formula  space group  system  functional  remark  result
NiScZn5  P4/mmm  -  ML-r²SCAN  -  estimated bandgap 0.00 eV
Co3Si  P63/mmc  -  ML-PBEsol  -  ΔHf -0.34 eV/atom
Ga7Ho16N32Sb8Tl  Cm  (001) facet  ML-r²SCAN  -  surface energy 0.71 J m⁻²
ZnRhGe  Ima2  -  ML-r²SCAN  -  B0 147 GPa
F-43m gallium antimonide (100)/Pbcn rhodium(III) oxide (100) heterointerface  -  -  ML-r²SCAN+rVV10 with HSE06 band edges  -  VBO (GaSb − Rh2O3) 1.27 eV
monolayer PdS2 on NiSi2(111)  -  -  ML-r²SCAN+rVV10  -  unrelaxed W_sep 1.06 J m⁻²
YMg4Ag4Sn2Au2  Imm2  -  ML-r²SCAN  -  free-carrier plasma frequency 4.65 eV
amorphous Hf78Au22 oxide  -  -  ML-r²SCAN+rVV10  a learned potential made the glass  elastic modulus 128 GPa
R-3m calcium cyanamide (01-12)/P-3m1 neodymium oxide (0001) heterointerface  -  -  ML-r²SCAN+rVV10 with HSE06 band edges  4f levels left out  VBO (CaCN2 − Nd2O3) 0.69 eV
a-La35As29S36 (at.%)  -  -  ML-r²SCAN  a learned potential made the glass  low-frequency dielectric constant 22.9
La3Pd2AsP2  Cmcm  (010) surface  an ML model of the study of adsorption in HSE06+D4 (starting from r²SCAN's structures)  -  adsorption energy of oxygen from HSE06 with the D4 dispersion correction -0.89 eV
Ca5Nb5O17  Pnnm  paired Nb-on-Ca and Ca-on-Nb antisites, charge: 0  ML-r²SCAN  -  energy required to interchange two atoms on nearby lattice sites 2.28 eV
Cr2O8PbRb2  R-3m  T = 300 K  ML-r²SCAN  -  lattice thermal conductivity κl in the absence of isotopic disorder 0.77 W m⁻¹ K⁻¹
O40Sn3Ti16W  P1  -  ML-r²SCAN  -  ΔHf -3.02 eV/atom
P21/c strontium metaniobate (011)/C2/m arsenic telluride (001) heterointerface  -  -  ML-r²SCAN+rVV10 with HSE06 band edges  -  VBO (SrNb2O6 − As2Te3) -2.68 eV
Y2Mo3O12  C2/c  (10-1) surface, from the bulk band edges  ML-r²SCAN  -  ionization potential (IP) 8.16 eV